# Output of a DFT surrogate for real and hypothetical materials

We ran ML-hybrid DFT (HSE06) on the (10-14) MnRhF6 surface (R-3) (from the bulk band edges) and found that its ionization energy is 8.7 eV. We ran ML-hybrid DFT (HSE06) on the (10-1) MgInAlSiO6 surface (P2_1) (from the bulk band edges) and found that its ionization energy is 8.0 eV. We ran ML-DFT (r2SCAN) on the (310) tetragonal spinel MgMn2O4 surface (from the bulk band edges) and found that its ionization energy is 5.5 eV. When the (103) surface of BaCu4SeS2 (P4/mmm) (from the bulk band edges) is calculated with ML-hybrid DFT (HSE06), the ionization energy is 4.5 eV. We ran ML-DFT (r2SCAN) on the (11-21) Fe(ClO3)3 surface (P6_3) (from the bulk band edges) and found that its ionization energy is 8.6 eV. We ran ML-hybrid DFT (HSE06) on the (100) RbClO3 surface (Pnma) (from the bulk band edges) and found that its ionization energy is 7.6 eV. We ran ML-hybrid DFT (HSE06) on the (410) PdSiSe surface (P2_13) (from the bulk band edges) and found that its ionization energy is 5.6 eV. When the (10-11) Mo3VO6 surface (R-3) (from the bulk band edges) is calculated with ML-hybrid DFT (HSE06), the ionization energy is 4.9 eV.